| Compound | Functional | Remark | Work of separation per unit area [J/m2] |
|---|---|---|---|
| C2221 Y3TaO7(010) on Ia-3 In2O3(110) | ML-r2SCAN+rVV10 | this method failed a lab check | 1.86 |
| cubic NaBr(100)/monoclinic Nb2O5(100) | ML-r2SCAN+rVV10 | this method failed a lab check | 0.40 |
| orthorhombic Ba3P4(010)/cubic NaF(100) | ML-r2SCAN+rVV10 | this method failed a lab check | 0.32 |
| bct In(101)/rhombohedral Bi(01-12) | ML-r2SCAN+rVV10 | this method failed a lab check | 0.76 |